* Be$_{2}$Cd$_{8}$Bi$_{2}$Te$_{13}$ (P2$_{1}$2$_{1}$2): ML-r2SCAN+rVV10 and r2SCAN maximum shear piezoelectric coefficient d 5.3 pC/N
* ZnBeSe$_{2}$ (Pna2$_{1}$): ML-r2SCAN maximum shear piezoelectric coefficient d 1.29 pC/N
* WNbYO6 (Pna21): ML-r2SCAN+U and HSE06 maximum shear piezoelectric coefficient d 5.6 pC/N
* Ca$_{2}$LaF$_{7}$ (P3m1): ML-r2SCAN maximum shear piezoelectric coefficient d 24.0 pC/N
* BaAgAlF$_{6}$ (P4$_{2}$nm): ML-r2SCAN maximum shear piezoelectric coefficient d 8.8 pC/N
* HgBi2Se4 (I-4): ML-r2SCAN maximum shear piezoelectric coefficient d 44 pC/N
* Ba$_{2}$ZnAsP (Cmc2$_{1}$): ML-r2SCAN+rVV10 and r2SCAN maximum shear piezoelectric coefficient d 50 pC/N
* Mg2HgZn2Se5 (I-4m2): ML-r2SCAN+rVV10 and r2SCAN maximum shear piezoelectric coefficient d 10.1 pC/N